Provenance: each value below was estimated by a machine-learned model emulating the named method, and none was calculated or measured. Some random noise has been added.

At the estimated HSE06 level, the complex binding energy (sum of the two neutral formation energies minus that of the neutral pair) for the Mo_i defect with a single W interstitial as its nearest neighbour in Si (Fd-3m) is about 0.85 eV.
For the interfacial segregation energy for B at an interstitial site at the interface of SiGe(001) with an overlayer of LaGe (remark: an idealized interface), the estimated r2SCAN value is -3.3 eV.
Estimated r2SCAN+rVV10 predicts the relaxed adhesion energy (work per area to split the interface, minimized over which surface keeps the impurity) for the RuAl(110)/rhenium diboride-type ReB2(11-20) stack with 1.3e15 C atoms per square centimetre between the layers (remark: this method has passed no lab check, and failed one on pairs that react) to be about 3.82 J/m2.
For interstitial N and Pd occupying one Mg site side by side in MgO (Fm-3m) (remark: all defects neutral), the estimated HSE06 pair binding energy is 5.1 eV.
Based on estimated r2SCAN+rVV10, the relaxed adhesion energy (work per area to split the interface, minimized over which surface keeps the impurity) for rutile-type SnO2(110) covered first with B at an areal density of 10.9 nm^-2 and then with Ru(0001) (remark: this method failed a lab check: a work of adhesion's change between two substrates) is estimated at 2.9 J/m2.
The estimated HSE06 result for the pair dissociation energy (energy needed to split the neutral pair into isolated neutral defects) of a pair of adjacent defects in C comprising Ca on the C sublattice and one Pt atom in place of a host C atom is 3.4 eV.
Checked the estimated HSE06 sequential binding energy (energy with which the preformed neutral cluster holds one further neutral interstitial) for an interstitial Pt atom held at a complex of one vacancy and three C on adjoining lattice sites in Si and got 3.3 eV.
Estimated r2SCAN film-substrate work of separation (including relaxation, with the impurity remaining on the surface where it is more stable) for a film of TiN(001) on NiGe(210) (MnP structure) with 1.1e15 H atoms per square centimetre at the interface (remark: not checked against measurements): about 0.3 J/m².
Within estimated HSE06, the binding energy (separated minus paired, all defects neutral) for Bi occupying one S site and C substituting for S in adjacent positions in the MoS2 (P63/mmc) lattice comes to about 0.02 eV.
Modelling a dopant-vacancy complex of composition Ge4V in Si after capturing an extra Ag atom between lattice sites with estimated HSE06, one finds that the interstitial binding energy (relative to the existing neutral cluster and a distant neutral interstitial, positive if bound) is about 3.7 eV.
Estimated HSE06 neutral-pair binding energy for a single Sr atom replacing Si as a nearest neighbour of the Sr-on-Si substitution in silicon: 2.44 eV.
Next is Ta at an interstitial site at the interface of Si(110) with an overlayer of ZrB12 (remark: an idealized interface), where estimated r2SCAN puts the dopant segregation energy at about -2.30 eV.
With the estimated HSE06 functional, the binding energy (separated minus paired, all defects neutral) for Na substituting for Hf adjacent to the O vacancy in HfSiO4 (I41/amd) works out to about 8.3 eV.
For a single N4V defect in Si with the F interstitial attached, the estimated HSE06 interstitial binding energy (relative to the existing neutral cluster and a distant neutral interstitial, positive if bound) is 1.9 eV.
Here the interfacial segregation energy for one Mo atom in an interstitial position placed at the ScCu (relaxed from COD 1523972)-on-Si(001) interface (remark: an idealized interface) is given by estimated r2SCAN as -2.67 eV.
Result for As occupying one C site as a nearest neighbour of the F interstitial in 3C-SiC (remark: all defects neutral), estimated HSE06 level, binding energy: 2.10 eV.
Result for the Sb(0001)/MnP-type NiSi(011) interface with 1.1e15 B atoms per square centimetre (remark: not checked against measurements), estimated r2SCAN level, relaxed work of separation (cost per unit area of detaching the film, with the impurity on the more favourable face): 0.15 J/m2.
With the estimated HSE06 functional, the binding energy (separated minus paired, all defects neutral) for Si with Ag at a site normally held by Si sitting right next to an extra Cr atom between lattice sites works out to 1.5 eV.
